| compound | space group | functional | interband ε2 (5 eV) |
|---|---|---|---|
| Au2AlMn | R-3m | ML-r2SCAN meta-GGA | 5.48 |
| Au2Ni3Te8 | P1, #1 | ML-r2SCAN meta-GGA | 5.92 |
| VRh6Cu2 | Amm2, #38 | ML-r2SCAN meta-GGA | 6.00 |
| HfAs2Zn | I4/mmm, #139 | ML-r2SCAN meta-GGA | 11.4 |
| MgRh2Al2 | P4/mbm, #127 | ML-r2SCAN meta-GGA | 7.32 |
| Sr2ZrInAu | C2/m, #12 | ML-r2SCAN meta-GGA | 4.78 |
| Al2Hf3Zr2 | P-4m2, #115 | ML-r2SCAN meta-GGA | 7.79 |
| ordered MgSb0.5As0.5 | Cm, #8 | ML-r²SCAN+rVV10 | 10.3 |